Estimated by a model fitted to DFT

crystal  functional  remark  result
P6/mmm SrPd5(10-10) on Cmcm TaB(010)  ML-r2SCAN+rVV10  -  work of separation per unit area 4.95 J m-2
P6222 NbSi2 (10-10) on Fd-3m Ag2MoO4 (110)  ML-r2SCAN+rVV10  this method failed a lab check: work of separation  work of separation per unit area 2.74 J m-2
P-6m2 WN(10-12) on I-43d Y2C3(100)  ML-r2SCAN+rVV10  -  work of separation per unit area 3.65 J m-2
P42/mnm RuO2 (110) on Pbcn W2C (111)  ML-r2SCAN+rVV10  -  work of separation per unit area 4.08 J m-2
P63/mmc Ti3AlC2 (0001) on Pnnm FeP2 (010)  ML-r2SCAN+rVV10  this method failed a lab check: work of separation  work of separation per unit area 4.2 J m-2
P-6m2 NbN (10-11) on I4/mmm Pt2Si (101)  ML-r2SCAN+rVV10  -  work of separation per unit area 3.36 J m-2
RuAl (110) bonded to ZnO (11−20) (wurtzite structure)  ML-r2SCAN+rVV10  this method failed a lab check: a work of adhesion's change between two substrates  interface separation energy 1.79 J m-2
Pm-3m LaPb3 (111) on Im-3m Na (111)  ML-r2SCAN+rVV10  -  work of separation per unit area 0.78 J m-2
Fm-3m InTe (100) on P6/mmm MgB2 (10-11)  ML-r2SCAN+rVV10  -  work of separation per unit area 1.32 J m-2
Cmcm V2B3 (010) on P4/mbm Mo3B2 (100)  ML-r2SCAN+rVV10  -  work of separation per unit area 5.83 J m-2
Cmcm Y3Ge4 (001) on Im-3m Fe (111)  ML-r2SCAN+rVV10  -  work of separation per unit area 2.99 J m-2
Pbcn Rh2S3(100) on Cmce Ba2PdF6(100)  ML-r2SCAN+rVV10  -  work of separation per unit area 1 J m-2